# ML estimates for real and hypothetical materials (not calculations)

crystal; symmetry; theory; result
tetragonal BaGa2GeTe5; I-4, #82; ML-r²SCAN; αV/3 at 300 K 16.1 10⁻⁶/K
Sr3MgMnPd4; C2/m; ML-r²SCAN, quasi-harmonic to first order; αV/3 at 300 K (r2SCAN) 15.4 10⁻⁶/K
Nb3Al10Co6Si2; P-6m2; ML-r²SCAN, quasi-harmonic to first order; αV/3 at 300 K (r2SCAN) 8.6 10⁻⁶/K
rhombohedral Er2Ir3Al; R-3m, #166; ML-r²SCAN, quasi-harmonic to first order; αV/3 at 300 K (r2SCAN) 8.4 10⁻⁶/K